Estimates, from a fitted model

Columns: ML-estimated fundamental gap [eV]; ML-estimated atomic volume Ω [Å³/atom]; ML-estimated enthalpy of formation [eV/atom]
Ca2Cu(HSO3)2(SO3)2 = 3.22 12.7 -1.77
BeGa2Se4 = 2.96 22 -0.81
SmAgGeSe4 = 1.72 25 -0.96
Sr2LaSbS6 = 1.88 25 -1.70
Sr3Er2(PS4)4 = 3.14 23 -1.33
SrBi0.25In0.75ClO2 = 3.44 17.7 -2.38
GaAs0.09N0.91 = 2.51 12.2 -0.63
SrFe0.1Al11.9O19 = 6.31 9.3 -3.46
Cu3BSe3 = 1.66 17.9 -0.21
YbS0.2Se0.8 = 1.32 25 -2.24
Sn3Bi4S9 = 0.84 25 -0.43
NaSb(SO4)2 = 4.60 13.6 -1.64
AgIn2Se3F = 1.51 24 -0.90
PbBiO(PO4) = 3.63 14.8 -1.88
Li2HfS3 = 2.78 17.7 -1.73
Mg3AsI3 = 2.69 30 -1.11